## Ag3In on AlSb(001)
ML-r2SCAN with HSE06 band edges results
remark: this method failed a lab check
electron barrier: 1.06 eV

## Cd2SeTe (110) covered by ZrGe2
ML-r2SCAN with HSE06 band edges results
remark: this method failed a lab check
electron barrier: -0.18 eV

## Hf3Ge2 on 4H-SiC(0001)
ML-r2SCAN with HSE06 band edges results
remark: this method failed a lab check
electron barrier: 0.95 eV

## RuZn3 on H-terminated diamond(111)
ML-r2SCAN with HSE06 band edges results
remark: this method failed a lab check
electron barrier: 4.80 eV

## AlGaN2 (0001) covered by TaMoN
ML-r2SCAN with HSE06 band edges results
remark: this method failed a lab check
electron barrier: 1.39 eV

## SiGe (100) covered by Ni3Al
ML-r2SCAN with HSE06 band edges results
remark: this method failed a lab check
electron barrier: 0.67 eV

## AlGaN2 (10-10) covered by CaAu5
ML-r2SCAN with HSE06 band edges results
remark: this method failed a lab check
electron barrier: 1.90 eV

## CdZnTe2 (001) covered by Pt3In
ML-r2SCAN with HSE06 band edges results
remark: this method failed a lab check
electron barrier: 0.73 eV

## ZnO (000-1) covered by ZrZn
ML-r2SCAN with HSE06 band edges results
remark: this method failed a lab check
electron barrier: 0.04 eV

## c-BN (001) covered by PdGa5
ML-r2SCAN with HSE06 band edges results
remark: this method failed a lab check
electron barrier: 3.22 eV

## 3C-SiC (110) covered by LaRu2
ML-r2SCAN with HSE06 band edges results
remark: this method failed a lab check
electron barrier: 0.56 eV

## Ge (100) covered by Nb2AlC
ML-r2SCAN with HSE06 band edges results
remark: this method failed a lab check
electron barrier: 0.45 eV

## Si (110) covered by Sc5Si3, with segregated B
ML-r2SCAN with HSE06 band edges results
remark: this method failed a lab check
electron barrier: 0.31 eV

## 4H-SiC (000-1) covered by Ni5Ga3
ML-r2SCAN with HSE06 band edges results
remark: this method failed a lab check
electron barrier: 1.20 eV

## β-Ga2O3 (001) covered by NbNi3
ML-r2SCAN with HSE06 band edges results
remark: this method failed a lab check
electron barrier: 0.36 eV

## InGaAs2 (001) covered by Pd3Pb
ML-r2SCAN with HSE06 band edges results
remark: this method failed a lab check
electron barrier: 0.03 eV